Estimates, from a fitted model

# ML-estimated band gap [electronvolts]; ML-estimated heat conductivity [W/(m K)]; ML-estimated Debye temperature [K]
FeCrF6 = 3.15 3.97 414
orthorhombic SrMoS₀.₃O₂.₇ (Pnma, no. 62) = 0.83 3.18 455
Na1 O8 P5 = 5.81 3.08 336
Ba₀.₂Ca₀.₈LaFe₂O₆ = 1.43 3.70 483
Ni₃Te₀.₇₅Mo₀.₂₅O₆ = 2.61 4.81 519
Zn₀.₈₅Ca₀.₁₅O = 3.49 6.6 392
Ag3SbSe4 = 0.71 0.435 154
Na₀.₁Li₀.₉SiBO₄ = 8.26 7.2 753
B1 Er1 O8 Sb2 = 3.54 5.2 429
cubic Sn₀.₃₁Ti₁.₆₉CuS₄ (Fd3̄m, no. 227) = 0.35 1.15 345
Cs2CeTe7P2 = 1.11 0.56 116
CaTeMo2O9 = 3.26 1.43 318
Bi3 Ge3 In1 Se10 = 0.81 0.56 184
Cu₀.₄₂Bi₂Se₂.₉₆S₀.₀₄ = 0.63 0.64 160
Cd4 Ga5 K1 S12 = 2.94 1.67 244
LiBi₂.₉₅Sb₀.₀₅Cl₂O₄ = 3.26 0.88 221